The numbers that follow are not calculations or measurements: all are machine-learned estimates of what the specified method would give. Some random noise has been added.

Q: What is the ML-HSE06 pairing energy (isolated neutral defects minus neutral pair, positive if bound) for the Ti_Al substitutional defect and C at a site normally held by Al on neighbouring sites in α-Al2O3? A: 0.4 eV.
Estimated work of separation (relaxed separated slabs minus the joined interface, per unit area, with the impurity on its preferred side) for Ca(001) on WC-ended ζ-Fe2N-type W2C(110) with 1.7e14 B atoms per square centimetre trapped beneath the film (remark: this method has passed no lab check, and failed one on pairs that react) (ML-r2SCAN+rVV10): 2.6 J/m².
For the Tl/Si(001) heterointerface hosting Sb on the Si sublattice (remark: an idealized interface), the bulk-to-interface segregation energy expected from ML-r2SCAN is -1.1 eV.
Question: For the W interstitial at the boundary between Si(111) and a film of Pt (remark: an idealized interface), what is the segregation energy per dopant atom in ML-r2SCAN? Answer: -2.4 eV.
The ML-HSE06 value of the binding energy (drop in energy from two distant neutral defects to one neutral pair) for Ta substituting for Ti and W at a site normally held by Sr on neighbouring sites in SrTiO3 (I4/mcm) is 0.5 eV.
With the ML-r2SCAN functional, the interface segregation energy (referenced to the dopant inside the semiconductor, negative if the best interface site attracts it) for an extra Mo atom between lattice sites located at the Si(110)/V3Pd boundary (remark: an idealized interface) works out to -2.5 eV.
For a complex of Br occupying one O site and a single La atom replacing Si at nearest-neighbour separation in HfSiO4, the binding energy (separated minus paired, all defects neutral) at the ML-HSE06 level of theory is about 6.7 eV.
According to ML-HSE06, the pairing energy (isolated neutral defects minus neutral pair, positive if bound) for the nearest-neighbour pair of the Br_N substitutional defect and Au occupying one B site in bulk hexagonal BN equals about 7.6 eV.
Within the ML-r2SCAN approximation, the film-substrate work of separation (including relaxation, with the impurity remaining on the surface where it is more stable) for the Cr(110)/TaN-ended ε-TaN-type TaN(11-21) interface after the addition of 7.1e14 F atoms per square centimetre (remark: not checked against measurements) takes the value 1.6 J/m2.
